# Predictions of a model fitted to DFT for known or invented materials (not first-principles results)

When LuSn on top of a-Al2O3, with 4.5 interfacial O atoms per nm² is calculated with ML-DFT-r2SCAN (remark: a learned potential made the glass), the work of separation W_sep without relaxation is 3.17 J/m^2.

When crystalline Tc3Ta on top of a-Al2O3 is calculated with ML-DFT-r2SCAN (remark: a learned potential made the glass), the work of separation W_sep without relaxation is 2.53 J/m^2.

When NiRu on top of a-SiO2 is calculated with ML-DFT-r2SCAN (remark: a learned potential made the glass), the work of separation W_sep without relaxation is 0.74 J/m^2.

We ran ML-DFT-r2SCAN on VZr on top of a-Al2O3 (remark: a learned potential made the glass) and found that its work of separation W_sep without relaxation is 3.62 J/m^2.